{"compound": "W₀.₆₂Ba₀.₂₄Al₀.₁₄O₀.₉₇N₀.₈₉ glass", "method": "ML-r²SCAN+rVV10", "remark": "a learned potential made the glass", "ρ [g/cm3]": 6.9}
{"compound": "PuMnCoSi₂", "space_group": "I4/mmm, No. 139", "method": "ML-DFT (r2SCAN)", "enthalpy of formation [eV per atom]": -0.6}
{"compound": "BaCdTeS", "space_group": "R3m, No. 160", "method": "ML-hybrid DFT (HSE06)", "high-frequency relative permittivity": 5.7}
{"compound": "GaN with an a-Sr₀.₈Y₀.₂O₁.₁ overlayer", "method": "ML-r²SCAN with hybrid band edges", "remark": "a learned potential made the glass; this method failed a lab check", "conduction band discontinuity (barrier for electrons) [eV]": 1.1}
{"compound": "N-terminated diamond(001) contacted by Pt₃In", "method": "ML-DFT (r2SCAN)", "interfacial energy σ [J m-2]": 4.1}
{"compound": "Na₂HfSe₃", "space_group": "C2/m, No. 12", "method": "ML-HSE06 with spin-orbit coupling", "estimated band gap E_g [eV]": 2.2}
{"compound": "HfO₂-Al₂O₃-ZrO₂ glass (molar ratio 85.3:5.3:9.5)", "method": "ML-r²SCAN+rVV10", "remark": "a learned potential made the glass", "ρ [g/cm3]": 8.7}
{"compound": "CdZrBr₆", "space_group": "P-31c, No. 163", "method": "ML-r²SCAN+rVV10", "enthalpy of formation [eV per atom]": -1.4}